Estimates, from a fitted model

For each compound: ML-estimated average volume per atom [Å³]; ML-estimated bulk modulus [GPa]; ML-estimated formation enthalpy [eV per atom]
C6ClH9ILiO = 12.2, 10.2, -0.28
Al2Cu3O6 = 9.7, 156, -2.0
Ni9BaP4 (I4/mcm, #140) = 13.2, 133, -0.58
EuNi3O6H6I3 = 14.6, 31.6, -1.3
Cu7Ba2F18 = 12.8, 54, -2.4
ScTi2BaNaO7 (P2_1/m, #11) = 12.6, 113, -3.3
AlH5Br3NO5 = 14.9, 14.0, -0.9
ZnNaHSO5 = 10.7, 55, -1.7